Estimates from a network trained on simulations for known or invented materials.

Calculations on AgZn6Al [P-1, triclinic] with ML-DFT-r2SCAN yield a worst-axis ρ0λ of 12.5 ×10⁻¹⁶ Ω m².